# Values estimated by a neural network for possibly hypothetical materials (not simulated directly)

ML-r2SCAN+U predicts that Sr3MnBi2O6 (P-3m1) has a vibrational contribution to the free energy at 200 K of 24.1 meV atom⁻¹.
ML-r2SCAN+rVV10 predicts that Pd24Y3LaK4Se32 (Pm-3) has a vibrational contribution to the free energy at 200 K of -0.3 meV atom⁻¹.